Surrogate-model predictions for known or invented materials.

Crystal  Symmetry  System  Functional  Remark  Acceptor ionization energy (0/−) [eV]
Hf1 Mo1 S4  Amm2, no. 38  S vacancy (V(S))  ML-HSE06 hybrid DFT  further charges may be stable  0.97
As2 Ca1 O6  C2/c, no. 15  Li incorporated on the As sublattice (Li(As))  ML-DD-RSH-CAM  further charges may be stable  3.89